amorphous Zn0.86Mg0.1P0.04O1.06 by ML-r2SCAN+rVV10 (remark: a learned potential made the glass) -> Young's modulus 89 GPa
pentacopper silicide in P-62m, no. 189, (0001) surface plane by ML-RPBE -> ΔE_N (RPBE) 1.01 eV